Machine-learning estimates, not calculations

cubic BN, Nb_B-Se_N complex by estimated HSE06 => binding energy associated with Nb_B(0) + Se_N(+1) → Nb_B–Se_N(+1) 0.75 eV